Surrogate-model predictions

Task: estimate the ML-r2SCAN+rVV10 result for a film of R-3m Ti8C5(01-12) on Im-3m Ta(100).
Answer: work of separation 3.28 J/m²

Task: estimate the ML-r2SCAN+rVV10 result for a film of P2/c YTaO4(001) on Pna2_1 ZnGeN2(010).
Answer: work of separation 2.38 J/m²

Q: What does ML-r2SCAN+rVV10 give for a film of I4/mmm ZrAl3(001) on Fd-3m Ti2C(100)?
A: The work of separation is 2.68 J/m².

Task: estimate the ML-r2SCAN+rVV10 result for a film of Fdd2 Y3Ge5(001) on Fm-3m BaO(100) (remark: this method failed a lab check: work of separation).
Answer: work of separation 0.8 J/m²